TlAlF4 [No. 40] / ML-HSE06 / estimated electronic band gap: 5.99 eV